Rough figures, taken from calculations and perturbed at random.

Next is an orthorhombic InOF(101)/zinc-blende AlSb(110) heterostructure, where approximate r2SCAN+rVV10 with HSE06 band edges puts the conduction offset (film less substrate) at about -2.17 eV.
For a tetragonal ZnCN<sub>2</sub>(110)/rhombohedral NaErS<sub>2</sub>(0001) heterostructure (remark: 4f levels left out), the conduction offset (film less substrate) at the approximate r2SCAN+rVV10 with HSE06 band edges level of theory is about -0.06 eV.
Here the conduction offset (film less substrate) for P-31m BaSb2O6(10-12) on Cmce Ta3I7(001) is given by approximate r2SCAN+rVV10 with HSE06 band edges as 0.26 eV.
The approximate r2SCAN+rVV10 with HSE06 band edges prediction for the conduction offset (film less substrate) of a trigonal BaMg<sub>2</sub>Sb<sub>2</sub>(10-11)/orthorhombic Te<sub>2</sub>SO<sub>7</sub>(010) heterostructure is 0.8 eV.
This section concerns a tetragonal MgF<sub>2</sub>(101)/hexagonal MoS<sub>2</sub>(0001) heterostructure, whose conduction offset (film less substrate) in approximate r2SCAN+rVV10 with HSE06 band edges is 3.71 eV.
